Output of a DFT surrogate for materials that may not exist (not calculations):

Mn6NiSi (space group P4/mmm) | ML-r²SCAN | bulk elastic modulus: 103 GPa
triclinic Cs7 K4 N45 (space group P-1, triclinic) | ML-HSE06 | estimated band gap E<sub>g</sub>: 5.2 eV
monolayer SnS on Ta2Se | ML-r²SCAN+rVV10 with HSE06 band edges (remark: this method failed a lab check) | Schottky barrier to the conduction band: 0.9 eV
amorphous ZnO-SiO<sub>2</sub> (38 mol% SiO<sub>2</sub>, balance ZnO) | ML-r²SCAN+rVV10 (remark: a learned potential made the glass) | E: 79 GPa
NbCrN deposited on BP(110) | ML-r²SCAN with HSE06 band edges (remark: this method failed a lab check) | Schottky barrier to the conduction band: 1.3 eV
tetragonal Li3 O4 Ta1 (space group I4/mmm, tetragonal) | ML-r²SCAN | electron band mass: 0.5 m0
orthorhombic Au2 Ba1 S4 Sn1 (space group C222<sub>1</sub>, orthorhombic), Ga<sub>Sn</sub> | ML-r²SCAN+rVV10 with HSE06 band edges (remark: further charges may be stable) | acceptor level (0/1−) above E<sub>v</sub>: 0.0 eV
triclinic Ag3 Ge2 Na1 O6 (space group P1, triclinic) | ML-r²SCAN | bulk elastic modulus: 72 GPa